{"formula": "UH34Au6C26O9", "sg": "#119", "xc": "ML-r²SCAN+rVV10", "shear elastic modulus [GPa]": 7}
{"formula": "BaCa2YPd", "sg": "#123", "xc": "ML-r2SCAN", "E_form [eV/atom]": -0.3}
{"formula": "Ti3Ga contact on AlGaN2(000-1)", "xc": "ML-r2SCAN", "specific interfacial energy [J/m^2]": -1.5}
{"formula": "Fe2Co3Zn(10-14)", "sg": "#164", "xc": "ML-RPBE", "adsorption energy of atomic nitrogen at the GGA-RPBE level [eV]": -0.6}
{"formula": "V2SiSe5", "sg": "#11", "xc": "ML-r²SCAN+rVV10", "shear elastic modulus [GPa]": 22}
{"formula": "cubic YZn(111)/orthorhombic Zn2SnO4(100) [spinel (110)] interface", "xc": "ML-r²SCAN+rVV10 with HSE06 band edges", "remark": "this method failed a lab check", "barrier height ΦBn [eV]": -0.3}
{"formula": "amorphous SiO2/HfO2 with an oxide layer of 50% Ac and 50% La", "xc": "ML-r2SCAN", "remark": "a learned potential made the glass; this method failed a lab check; the HfO2 is largely crystalline", "threshold-voltage change (ΔVTH) [V]": -0.63}
{"formula": "WGa2", "sg": "#186", "xc": "ML-HSE06", "predicted Eg [eV]": 0.0}
{"formula": "ErRhPt6", "sg": "#123", "xc": "ML-r2SCAN", "bulk modulus K [GPa]": 223}
{"formula": "crystalline Zr3ScN4 gate on amorphous Al2O3, interfacial oxygen 2 nm⁻²", "xc": "ML-r2SCAN", "remark": "a learned potential made the glass; this method failed a lab check", "EWF [eV]": 3.9}
{"formula": "Y3Pd7Ag2", "sg": "#166", "case": "neutral Ag vacancy (VAg), Ag-rich chemical potentials", "xc": "ML-r2SCAN", "ΔEf [eV]": 0.9}
{"formula": "tetragonal ZnP2(001) covered by tetragonal TiAl3(112)", "xc": "ML-r²SCAN+rVV10", "remark": "this method failed a lab check", "work per unit area to separate the interface into two free surfaces [J/m^2]": 1.4}
{"formula": "antimonene monolayer/Co(0001)", "xc": "ML-r²SCAN+rVV10", "ideal work of separation (unrelaxed) [J/m^2]": 1.5}
{"formula": "FrF(111)", "sg": "#225", "case": "from the bulk band edges", "xc": "ML-HSE06", "valence band maximum below the vacuum level [eV]": 6.0}
{"formula": "cubic BaO(100)/cubic BaSnO3(100)", "xc": "ML-r²SCAN+rVV10 with HSE06 band edges", "VBO (BaO relative to BaSnO3) [eV]": 0.7}
{"formula": "Zr3Cu4Si2 contact on CdZnTe2(001)", "xc": "ML-r²SCAN with HSE06 band edges", "remark": "this method failed a lab check", "barrier height ΦBn [eV]": 0.7}